Formula & Theory & Remark & Result \\
\hline
junction between PbZrO₃ and KNbO₃ on a (001) SrTiO₃ substrate & an ML model of a dielectric-dependent hybrid + SOC & this method failed a lab check & band offset VBM(PbZrO₃) − VBM(KNbO₃) 1.0 eV \\
junction between Sr₀.₅Pb₀.₅Zr₀.₂₅Ge₀.₇₅O₃ and KNbO₃ on a (001) LaScO₃ substrate & an ML model of a dielectric-dependent hybrid + SOC & this method failed a lab check & band offset VBM(Sr₀.₅Pb₀.₅Zr₀.₂₅Ge₀.₇₅O₃) − VBM(KNbO₃) 0.5 eV \\
junction between SrHfₓTi₁₋ₓO₃ (x = 0.5) and LaScO₃ on a (001) K₀.₅Ag₀.₅NbO₃ substrate & an ML model of a dielectric-dependent hybrid + SOC & this method failed a lab check & band offset VBM(SrHf₀.₅Ti₀.₅O₃) − VBM(LaScO₃) -0.2 eV \\
junction between AgNbO₃ and SrZrₓTi₁₋ₓO₃ (x = 0.25) on a (001) PbSn₀.₅Ti₀.₅O₃ substrate & an ML model of a dielectric-dependent hybrid + SOC & this method failed a lab check & band offset VBM(AgNbO₃) − VBM(SrZr₀.₂₅Ti₀.₇₅O₃) 0.7 eV \\
junction between BaₓSr₁₋ₓZrO₃ (x = 0.5) and Y₀.₅Bi₀.₅Al₀.₂₅Sc₀.₇₅O₃ on a (001) LSAT substrate & an ML model of a dielectric-dependent hybrid + SOC & this method failed a lab check & band offset VBM(Ba₀.₅Sr₀.₅ZrO₃) − VBM(Y₀.₅Bi₀.₅Al₀.₂₅Sc₀.₇₅O₃) -1.5 eV \\
junction between PbHfO₃ and PbGeO₃ on a (001) SrHf₀.₂₅Ti₀.₇₅O₃ substrate & an ML model of a dielectric-dependent hybrid + SOC & this method failed a lab check & band offset VBM(PbHfO₃) − VBM(PbGeO₃) 0.1 eV \\
junction between BaTiₓGe₁₋ₓO₃ (x = 0.75) and SrₓPb₁₋ₓZrO₃ (x = 0.5) on a (001) LaAl₀.₅Ga₀.₅O₃ substrate & an ML model of a dielectric-dependent hybrid + SOC & this method failed a lab check & band offset VBM(BaTi₀.₇₅Ge₀.₂₅O₃) − VBM(Sr₀.₅Pb₀.₅ZrO₃) -1.0 eV \\
β-Al1.5In0.25Ga0.25O3/β-Al0.75In0.5Ga0.75O3 on β-Ga2O3(001) & an ML model of a dielectric-dependent hybrid + SOC & this method failed a lab check & band offset VBM(β-Al₁.₅In₀.₂₅Ga₀.₂₅O₃) − VBM(β-Al₀.₇₅In₀.₅Ga₀.₇₅O₃) -0.4 eV \\